Estimates, from a fitted model

Columns: ML-estimated elastic constant c12 [GPa]; ML-estimated θ_D [kelvins]
Mg0.96Mn0.04O2H2, 43.9, 570
W0.75Lu0.25, 130, 297
YNi2OF5, 78, 445
cubic F (Im-3m, cubic), 3.38, 157
Zn0.9Mg0.1Se, 50, 271
Zn0.74Fe0.18Mg0.08Al1.99O3.8N0.2, 168, 730
cubic AgAu2S3Br (Fd-3m, cubic), 31.3, 139
Cr0.11V0.89, 126, 407
Cs3Na2SeNO4, 18.8, 198
Nd0.06La0.94, 20.6, 145
Na6Nd3Rh2Br9Cl12, 15.5, 169
AlNi2B2C, 162, 553
cubic perovskite RbMnCl3, 18.2, 241
Fe0.12Ni0.88, 151, 458
Ag0.9Au0.1 (Fm-3m), 94, 220
RbCl0.97F0.03, 6.7, 169
trigonal Y2SeO2 (P-3m1, trigonal), 78, 418
Mn6VCo4RhO20, 119, 499
TlAs, 37.9, 171
Zr0.15Cr0.85F3, 9.5, 398
Yb0.95Ni0.05, 15.6, 120
EuRh3, 103, 232
Al4O3, 72, 707